Learned estimates of DFT results.

Task: estimate the ML-DFT-r2SCAN result for Al3Nd2PrTe3O18 (C2/c, #15) (remark: without LO-TO splitting).
Answer: top optical phonon 814 cm-1

Q: What does ML-r2SCAN+rVV10 give for LiAl3Ga2S8 (Pmc21) (remark: without LO-TO splitting)?
A: The top optical phonon is 495 cm-1.

Task: estimate the ML-r2SCAN+rVV10 result for ZnCaSe2 (R3m, #160) (remark: without LO-TO splitting).
Answer: top optical phonon 260 cm-1

Q: What does ML-DFT-r2SCAN give for InAg2BSe4 (I-4, #82) (remark: without LO-TO splitting)?
A: The top optical phonon is 533 cm-1.

Task: estimate the ML-r2SCAN+rVV10 result for Cr16Ta15NbO88 (R3m) (remark: without LO-TO splitting).
Answer: top optical phonon 1124 cm-1

Task: estimate the ML-DFT-r2SCAN result for W3Al3Mg6La8N21 (Pnn2, #34) (remark: without LO-TO splitting).
Answer: top optical phonon 895 cm-1

Q: What does ML-PBE0 give for GaAsO3 (R-3, #148) (remark: without LO-TO splitting)?
A: The top optical phonon is 798 cm-1.

Q: What does ML-DFT-r2SCAN give for Zr35Ti21CuPSe8 (P63/mcm) (remark: without LO-TO splitting)?
A: The top optical phonon is 306 cm-1.

Task: estimate the ML-r2SCAN+U result for BFN (Fm-3m, #225) (remark: without LO-TO splitting).
Answer: top optical phonon 773 cm-1

Task: estimate the ML-DFT-r2SCAN result for GaEr3S6 (Cmc21, #36) (remark: without LO-TO splitting).
Answer: top optical phonon 383 cm-1

Q: What does ML-DFT-r2SCAN give for BaLaON (Pca21) (remark: without LO-TO splitting)?
A: The top optical phonon is 503 cm-1.

Task: estimate the ML-DFT-r2SCAN result for Ag8GdLa7Sr8S24 (P21/c, #14) (remark: without LO-TO splitting).
Answer: top optical phonon 303 cm-1

Q: What does ML-r2SCAN+rVV10 give for CuY6Te5 (C2/m, #12) (remark: without LO-TO splitting)?
A: The top optical phonon is 196 cm-1.

Task: estimate the ML-DFT-r2SCAN result for LiIn2GaF6 (Fm-3m) (remark: without LO-TO splitting).
Answer: top optical phonon 494 cm-1

Task: estimate the ML-r2SCAN+U result for Co2V2Sc2O11F (Cc, #9) (remark: without LO-TO splitting).
Answer: top optical phonon 936 cm-1

Q: What does ML-DFT-r2SCAN give for CrMnCuS4 (Imma, #74) (remark: without LO-TO splitting)?
A: The top optical phonon is 391 cm-1.

Task: estimate the ML-r2SCAN+rVV10 result for C10H10N2O2 (P-4, #81) (remark: without LO-TO splitting).
Answer: top optical phonon 3336 cm-1

Task: estimate the ML-DFT-r2SCAN result for MgGe2O5 (Cmcm, #63) (remark: without LO-TO splitting).
Answer: top optical phonon 860 cm-1

Task: estimate the ML-r2SCAN+rVV10 result for InNb4BeAsS6 (P4/mmm, #123) (remark: without LO-TO splitting).
Answer: top optical phonon 547 cm-1

Task: estimate the ML-DFT-r2SCAN result for ordered Mg0.75Cd0.25O (I-43m, #217) (remark: without LO-TO splitting).
Answer: top optical phonon 568 cm-1

Q: What does ML-DFT-r2SCAN give for Ba2Cu2CoO2Se2 (I4/mmm) (remark: without LO-TO splitting)?
A: The top optical phonon is 437 cm-1.

Task: estimate the ML-DFT-r2SCAN result for AuLa3GeSe7 (P63, #173) (remark: without LO-TO splitting).
Answer: top optical phonon 292 cm-1

Task: estimate the ML-DFT-HSE06 result for Rb2Hf3O8 (P-1, #2) (remark: without LO-TO splitting).
Answer: top optical phonon 952 cm-1

Q: What does ML-DFT-r2SCAN give for Ni2Ca (Cm, #8) (remark: without LO-TO splitting)?
A: The top optical phonon is 279 cm-1.